compound  space group  case  method  result
Cu2SiSe3  Amm2  temperature: 300  ML-r2SCAN  mean lattice thermal conductivity with one isotope of each element at 300 K by the Boltzmann equation in r2SCAN 3.8 W/(m K)
K4Ca(CN2)3  Im-3m  temperature: 300  ML-r2SCAN  mean lattice thermal conductivity with one isotope of each element at 300 K by the Boltzmann equation in r2SCAN 1.95 W/(m K)
PdPt3S8O28  Pmna  at 300 K  ML-r2SCAN  isotopically pure lattice thermal conductivity 1.52 W/(m K)
NaAl2GeAs  P3m1  temperature: 300  ML-r²SCAN+rVV10  mean lattice thermal conductivity with one isotope of each element at 300 K by the Boltzmann equation in r2SCAN 5.8 W/(m K)
Be2AsN3  Imm2  temperature: 300  ML-r2SCAN  mean lattice thermal conductivity with one isotope of each element at 300 K by the Boltzmann equation in r2SCAN 132 W/(m K)
SnSe  Pnma  -  ML-r²SCAN+rVV10  mean lattice thermal conductivity with one isotope of each element at 300 K by the Boltzmann equation in r2SCAN 1.92 W/(m K)
GdCrVO6  Cc  temperature: 300  ML-r2SCAN  mean lattice thermal conductivity with one isotope of each element at 300 K by the Boltzmann equation in r2SCAN 3.9 W/(m K)
Ba3SrS4  Cmmm  at 300 K  ML-r²SCAN+rVV10  isotopically pure lattice thermal conductivity 5.0 W/(m K)